Li<sub>2</sub>GdHf<sub>2</sub>Bi<sub>3</sub>O<sub>12</sub> (space group #2), Mg<sub>Bi</sub> center, in the growth that favours it most by ML-r2SCAN with HSE06 band edges (remark: further charges may be stable) → formation energy with Fermi level in mid gap 0.8 eV
Ti<sub>2</sub>BiO (space group #11), neutral V<sub>O</sub> center, O-rich by ML-r2SCAN → defect formation energy 5.6 eV